Estimated by a model fitted to DFT

ML-r2SCAN+rVV10 gives a cubic VTc (100)/tetragonal K2PtCl4 (001) junction (remark: this method failed a lab check: work of separation) a work per unit area to separate the interface into two free surfaces of 2.25 J/m2. ML-r2SCAN+rVV10 predicts that P42/nmc HfO2(101) on P-3m1 MgI2(0001) has a work per unit area to separate the interface into two free surfaces of 0.29 J/m2. ML-r2SCAN+rVV10 gives a hexagonal YSi2 (11-20)/orthorhombic PbBr2 (001) junction (remark: this method failed a lab check: work of separation) a work per unit area to separate the interface into two free surfaces of 0.52 J/m2. ML-r2SCAN+rVV10 gives a cubic TbMg (100)/hexagonal MoS2 (0001) junction (remark: this method failed a lab check: work of separation) a work per unit area to separate the interface into two free surfaces of 2.07 J/m2. ML-r2SCAN+rVV10 predicts that a tetragonal BaTe2 (112)/cubic ZnSe (110) junction has a work per unit area to separate the interface into two free surfaces of 0.54 J/m2. ML-r2SCAN+rVV10 gives a hexagonal Mo2GaC (0001)/tetragonal MnIr (110) junction a work per unit area to separate the interface into two free surfaces of 5.31 J/m2. ML-r2SCAN+rVV10 gives a hexagonal Pr (0001)/rhombohedral AgInO2 (11-20) junction (remark: this method failed a lab check: work of separation) a work per unit area to separate the interface into two free surfaces of 2.82 J/m2. ML-r2SCAN+rVV10 gives a tetragonal SmSF (001)/cubic Ge (110) junction a work per unit area to separate the interface into two free surfaces of 0.79 J/m2. ML-r2SCAN+rVV10 predicts that V (110) deposited on rock salt-type HfN (001) (remark: this method has passed no lab check, and failed one on pairs that react) has a reversible work per unit area to separate the interface into two free surfaces of 3.63 J/m2. ML-r2SCAN+rVV10 predicts that a W (110) [Im-3m]/hexagonal Zr (10-10) junction has a work per unit area to separate the interface into two free surfaces of 4.9 J/m2. ML-r2SCAN+rVV10 gives a monoclinic CuAl (10-1)/orthorhombic ScGe (001) junction a work per unit area to separate the interface into two free surfaces of 2.42 J/m2. ML-r2SCAN+rVV10 gives an orthorhombic Mo2C (101)/hexagonal MgB2 (10-10) junction a work per unit area to separate the interface into two free surfaces of 5.95 J/m2.